Estimates, from a fitted model

# ML-estimated lattice constant c [angstroms]
ScMgY (P-62m, no. 189): 5.53
Zr2V3O (P63/mmc): 8.15
Yb$_{0.6}$Y$_{0.4}$In$_5$Ir (P4/mmm, no. 123): 9.18
CuCoMg (P6$_3$/mmc, no. 194): 8.41
ScAu$_{0.99}$Al$_{1.01}$ (P6$_3$/mmc, no. 194): 5.02
Na$_{2.85}$Fe$_{0.15}$N (P6/mmm, no. 191): 8.43
Rb5CuAs2 (P63/mmc): 17.59
Pr$_4$Ge$_{1.85}$Si$_{0.15}$S$_3$O$_7$ (I4$_1$/amd, no. 141): 9.68